Estimates, from a fitted model

For each compound: ML-estimated melting temperature [kelvin]; ML-estimated atomic volume Ω [Å³]; ML-estimated bulk modulus K [gigapascals]; ML-estimated hardness H [gigapascals]
CoInRh3Se7 (P63): 1258 19.4 93 4.62
CaBe3O4: 1973 9.5 139 10.1
Cu3Te2I2 (C2/c, monoclinic): 820 27 28.0 1.28
CdLiCl3: 705 22 26.4 0.55
NbZr2I6: 1127 33 22.1 1.67
SbBr4: 356 36 9.5 0.56
HgAs3Cl11: 324 28 10.5 0.460
AlY4SbS9: 1484 22 64 3.68